formula  symmetry  functional  α$_{V}$/3 at 300 K (r2SCAN) [ppm/°C]
BaRaF$_{4}$  I4$_{1}$/amd, No. 141  ML-r²SCAN, quasi-harmonic to first order  18